Surrogate-model predictions

wurtzite GaN (No. 186), Y<sub>Ga</sub>–Mn<sub>Ga</sub> complex | surrogate HSE06 (remark: shallow levels aren't counted) | transition level above valence band (0/-1): 1.76 eV
monoclinic ZrO2 (P21/c), vacancy of Zr next to interstitial F | estimated HSE06 (remark: shallow levels aren't counted) | transition level above valence band (-1/-3): 2.12 eV